# Neural-network predictions for real and hypothetical materials (not simulated directly)

Crystal; Symmetry; System; Method; Remark; Result
Ag₃Sn (001) [Pmmn] contact on aluminum nitride (10-10) [P6₃mc], lattice match 2; -; -; ML-r²SCAN+rVV10 with HSE06 band edges; this method failed a lab check; n-type barrier height 3.0 eV
Ag₂GeHgS₄; I-42m; Ag hopping between interstitial positions, ion charge: 1, path: the easiest; ML-r²SCAN on a learned potential's paths; -; barrier height for migration 0.2 eV
Ba₃Mn₅S₁₅Sn₂Zn₅; Cmcm; -; ML-r²SCAN+rVV10; without LO-TO splitting; maximum zone-center phonon frequency (no LO-TO splitting) 358 cm^-1
S₃Sc₂; Fddd; Cl-on-S substitution (Cl_S), in the growth environment that most promotes this defect; ML-r²SCAN with HSE06 band edges; further charges may be stable; defect formation energy at mid-gap -0.5 eV
AlN₂Sc; P4/mmm; N vacancy (V_N) diffusion, path: the easiest; ML-r²SCAN on a learned potential's paths; -; barrier height for migration 2.2 eV
RbHoO₂ (10-14) [R-3m]/Ba₅Sb₄ (100) [Cmce]; -; -; ML-r²SCAN+rVV10; this method failed a lab check; work of interfacial separation 0.5 J m-2
zirconium monosilicide (210) (FeB structure)/platinum (111) interface; -; -; ML-r²SCAN+rVV10; this method failed a lab check; work of separation (WoS) 4.5 J m-2
La₂Mg₁₇O₂₀(001) surface; Cmcm; -; ML-r²SCAN+U; -; γ_surf 1.0 J m-2
amorphous Sn45Ga34In15Lu6 oxide; -; -; ML-DFT-r2SCAN; a learned potential made the glass; low-frequency dielectric constant 14
Mg₅O₆; I4/mmm; -; ML-DFT-HSE06; -; predicted electronic band gap 5.2 eV
Co₉FeGa₂In₆; P6/mmm; -; ML-DFT-r2SCAN; -; resistivity ρ at 300 K 32 micro-ohm cm
K₀.₅Ag₀.₅Ta₀.₇₅Nb₀.₂₅O₃–KTa₀.₂₅Nb₀.₇₅O₃ heterointerface (substrate: NdScO₃(001)); -; -; an ML model of a dielectric-dependent hybrid+SOC; this method failed a lab check; valence band offset Ev(first layer) − Ev(second layer) 0.1 eV
PtCoO₂ (0001) [R-3m] contact on magnesium oxide (100) [Fm-3m], lattice match 2; -; -; ML-r²SCAN+rVV10 with HSE06 band edges; this method failed a lab check; n-type barrier height 3.1 eV
HfSnO4; I41/amd; neutral O vacancy, O-rich; ML-DFT-r2SCAN; -; formation energy E_f 3.5 eV
Co₃Sc₂; Pmna; -; ML-DFT-r2SCAN; -; enthalpy of formation -0.2 eV atom⁻¹
Si₀.₅₃La₀.₄₇O₀.₂₁₂N₁.₀₃₅ glass; -; -; ML-r²SCAN+rVV10; a learned potential made the glass; Young's modulus 117 GPa
β-Al1.5Ga0.5O3/β-Ga2O3 on β-Al1.25In0.5Ga0.25O3(−201); -; -; an ML model of a dielectric-dependent hybrid+SOC; this method failed a lab check; conduction band offset Ec(second layer) − Ec(first layer) -1.2 eV
CuK₃Te₂; R-3c; -; ML-DFT-HSE06; -; predicted electronic band gap 2.9 eV
Au₂Bi/c-BN (110); -; -; ML-DFT-r2SCAN; -; interface energy 3.4 J m-2
P6/mmm YGa2(11-20) on P21/c HfO2(10-1); -; -; ML-r²SCAN+rVV10 with HSE06 band edges; this method failed a lab check; n-type barrier height 1.6 eV
Cu₄Pd₃SiSr₂; P-4m2; -; ML-DFT-r2SCAN; -; predicted electronic band gap 0.0 eV
Ni₅Ge₃ (001) [C2]/lanthanum nitride (100) [Fm-3m]; -; -; ML-r²SCAN+rVV10; this method failed a lab check; work of interfacial separation 2.3 J m-2
In₂Mg₃S₆; R3; -; ML-r²SCAN+rVV10; -; shear modulus of elasticity 16 GPa
AgN₄Na₃O₁₂; R32; Fe-on-Ag substitution (Fe_Ag), in the growth environment that most promotes this defect; ML-r²SCAN with HSE06 band edges; further charges may be stable; defect formation energy at mid-gap 1.8 eV
HgIn₄P₄S; R3m; O-on-S substitution (O_S), in the growth environment that most promotes this defect; ML-r²SCAN+rVV10 with HSE06 band edges; further charges may be stable; defect formation energy at mid-gap 1.0 eV
Nd3YO6; Ia-3; Nd migration by the interstitial mechanism, charge: 3, path: the easiest; ML-HSE06 on a learned potential's paths; -; barrier height for migration 1.1 eV
V6Pt2RhS10; F-43m; -; ML-r²SCAN+rVV10; -; predicted electronic band gap 0.0 eV
ruthenium (0001) [P6₃/mmc] contact on Ca₃PN (100) [Pm-3m]; -; -; ML-r²SCAN+rVV10 with HSE06 band edges; this method failed a lab check; n-type barrier height 1.4 eV
ML α-In₂Se₃ (tetrahedral indium down) contacted by rhodium (111); -; -; ML-r²SCAN+rVV10; -; unrelaxed interfacial cleavage energy 1.2 J m-2
Y3Te2Se; C2/m; -; ML-DFT-r2SCAN; -; shear modulus of elasticity 32 GPa
Ge₁₆Hf₁₅Y; Cm; -; ML-DFT-r2SCAN; -; predicted electronic band gap 0.0 eV
LaMg; Cmcm; -; ML-DFT-r2SCAN; -; Drude plasma frequency 3.0 eV